the junction between SrTiO3 and NaTaO3 on a (001) SrTiO3 substrate was studied in an ML model of a dielectric-dependent hybrid with spin–orbit coupling (remark: this method failed a lab check), where its valence band step from NaTaO3 to SrTiO3 equals 0.62 eV.
the junction between CaSnO3 and KNb0.5Sb0.5O3 on a (001) AgNbO3 substrate was studied in an ML model of a dielectric-dependent hybrid with spin–orbit coupling (remark: this method failed a lab check), where its valence band step from KNb0.5Sb0.5O3 to CaSnO3 equals -0.30 eV.